{"compound": "CoGe2O6", "space_group": "Pnc2", "system": "neutral Co vacancy, Co-rich", "method": "ML-r²SCAN", "formation enthalpy [eV]": 7.83}
{"compound": "HfTiO4 (hafnium titanate)", "space_group": "Cmmm", "system": "V_O^0, O-rich conditions", "method": "ML-r²SCAN", "formation enthalpy [eV]": 6.04}
{"compound": "ErRh3Ge", "space_group": "Pm-3m", "system": "neutral Rh vacancy, Rh-rich", "method": "ML-r²SCAN", "formation enthalpy [eV]": 0.87}
{"compound": "BaScIr3Al", "space_group": "R3m", "system": "neutral Ba vacancy, Ba-rich", "method": "ML-r²SCAN", "formation enthalpy [eV]": 1.77}
{"compound": "BaPd2Zn2", "space_group": "Fddd", "system": "V_Ba^0, Ba-rich conditions", "method": "ML-r²SCAN", "formation enthalpy [eV]": 3.04}
{"compound": "NiSi", "space_group": "Pm-3m", "system": "neutral Ni vacancy, Ni-rich", "method": "ML-r²SCAN", "formation enthalpy [eV]": -0.24}
{"compound": "Zn2TeS", "space_group": "P-4m2", "system": "V_S^0, S-rich conditions", "method": "ML-r²SCAN+rVV10", "formation enthalpy [eV]": 3.88}
{"compound": "TiSeO5", "space_group": "C2/c", "system": "V_O^0, O-rich conditions", "method": "ML-r²SCAN", "formation enthalpy [eV]": 0.95}